* CaLi<sub>2</sub>O<sub>2</sub> (space group C2/c), temperature: 300: ML-r2SCAN meta-GGA average lattice thermal conductivity κ<sub>L</sub> at 300 K without isotope scattering (Boltzmann transport equation, r2SCAN) 7.3 W/mK